{"compound": "Ga4PdNi2", "space_group": "R-3m, no. 166", "system": "(10-11) slab", "method": "ML-BEEF-vdW, on RPBE's structures", "adsorption energy of CO by BEEF-vdW [eV]": -1.13}
{"compound": "ordered K2AgIn0.5Al0.5As2", "space_group": "C2/m, no. 12", "method": "ML-r²SCAN+rVV10", "estimated band gap [eV]": 0.76}
{"compound": "La12Pa3Sr5", "space_group": "P-62m, no. 189", "method": "ML-r²SCAN", "plasma frequency [eV]": 1.42}
{"compound": "stack of two ScSBr monolayers", "method": "ML-r²SCAN+rVV10", "remark": "this method failed a lab check", "work of separation [J/m²]": 0.214}
{"compound": "amorphous Si75N15Mg10 oxynitride with 50% N", "method": "ML-r²SCAN with HSE06's shift", "remark": "a learned potential made the glass; this method failed a lab check", "estimated Tauc gap [eV]": 4.91}
{"compound": "CaP", "space_group": "P-62m, no. 189", "system": "Mn interstitial defect", "method": "an ML model of the study of a defect (r²SCAN+rVV10, against HSE06's band edges)", "remark": "further charges may be stable", "defect's formation energy in mid-gap, under the growth that favours it [eV]": 2.33}
{"compound": "TbAl3Ge3", "space_group": "P63mc", "method": "ML-r²SCAN", "formation energy [eV/atom]": -0.37}
{"compound": "a-Si13S87 (at.%)", "method": "ML-r²SCAN+D3", "remark": "a learned potential made the glass", "formation energy [eV/atom]": -0.21}
{"compound": "Ga2Pt6Sc3", "space_group": "Im-3m, no. 229", "method": "ML-r²SCAN", "plasma frequency [eV]": 2.75}
{"compound": "CrTaBa3B2S10", "space_group": "Cc, no. 9", "system": "diffusion of interstitial Ba, ion charge: 2, path: the easiest", "method": "ML-r²SCAN on a learned potential's paths", "migration barrier [eV]": 0.93}
{"compound": "NiAs2H31C16NO7", "space_group": "P1", "method": "ML-r²SCAN+rVV10", "mean electron effective mass [m_e]": 21.1}
{"compound": "monolayer SnSe/graphite", "method": "ML-r²SCAN+rVV10 with HSE06 band edges", "remark": "this method failed a lab check", "electron barrier [eV]": 1.34}
{"compound": "PbIr8ThLa2Ge6Si2", "space_group": "P4/mmm, no. 123", "method": "ML-r²SCAN", "shear modulus [GPa]": 80}
{"compound": "a-Si6Sb32Te62 (at.%)", "method": "ML-r²SCAN with HSE06's shift", "remark": "a learned potential made the glass; this method failed a lab check", "estimated Tauc gap [eV]": 0.76}
{"compound": "film of Li on CdTe(110)", "method": "ML-r²SCAN", "interface energy [J/m²]": -3.61}
{"compound": "AlSr4Ba4O2", "space_group": "Pmma, no. 51", "system": "(010) slab", "method": "ML-r²SCAN", "work function [eV]": 2.25}
{"compound": "Tl3Ga5O12", "space_group": "Cm", "method": "ML-r²SCAN+rVV10", "mean electron effective mass [m_e]": 0.227}
{"compound": "Sn", "space_group": "I4_1/amd, no. 141", "system": "Cu in dilute solid solution", "method": "ML-r²SCAN", "heat of solution from its element [eV]": 0.75}
{"compound": "Ga4Nb2Sc8Ba2O25", "space_group": "Fd-3m, no. 227", "method": "ML-r²SCAN", "bulk modulus [GPa]": 179}
{"compound": "amorphous Al48Hf43Si9 oxide", "method": "ML-r²SCAN", "remark": "a learned potential made the glass", "static dielectric constant": 12.4}
{"compound": "monolayer GeSe/ZrC(100)", "method": "ML-r²SCAN+rVV10", "unrelaxed work of separation [J/m²]": 1.03}
{"compound": "BaClF", "space_group": "P4/nmm", "system": "interstitial H", "method": "an ML model of the study of a defect (r²SCAN+rVV10, against HSE06's band edges)", "remark": "further charges may be stable", "defect's formation energy in mid-gap, under the growth that favours it [eV]": 2.07}
{"compound": "Ni2LuO5", "space_group": "C222, no. 21", "method": "ML-r²SCAN+U", "bulk modulus [GPa]": 162}
{"compound": "stack of two ReRuS4 monolayers", "method": "ML-r²SCAN+rVV10", "remark": "this method failed a lab check", "work of separation [J/m²]": 0.356}
{"compound": "crystalline Ag3Nb/amorphous HfO2, with 7 O/nm² at the interface", "method": "ML-r²SCAN", "remark": "a learned potential made the glass", "unrelaxed work of separation [J/m²]": 3.58}
{"compound": "R-3m SrNiF6(11-20) on I4/mmm Ba2ZrO4(001)", "method": "ML-r²SCAN+rVV10", "remark": "this method failed a lab check", "work of separation [J/m²]": 0.89}
{"compound": "Mo3Si on 3C-SiC(001)", "method": "ML-r²SCAN with HSE06 band edges", "remark": "this method failed a lab check", "electron barrier [eV]": 0.51}
{"compound": "CaGe2O5", "space_group": "Pmmn, no. 59", "method": "ML-r²SCANh", "static dielectric constant": 10.0}
{"compound": "interface of GaSb0.4375As0.5625 with Ge on a (110) ZnS0.375Te0.625 substrate", "method": "ML-HSE06 with spin–orbit coupling", "remark": "this method failed a lab check", "electron barrier from the first layer into the second [eV]": -0.33}
{"compound": "Bi3LiF10", "space_group": "P6_3, no. 173", "method": "ML-r²SCAN", "static dielectric constant": 22.4}
{"compound": "K3BaYZrSb4", "space_group": "P1", "method": "ML-HSE", "electronic permittivity": 7.11}
{"compound": "Sn4Se4S", "space_group": "P2_1/m, no. 11", "method": "ML-r²SCANh", "estimated band gap [eV]": 0.77}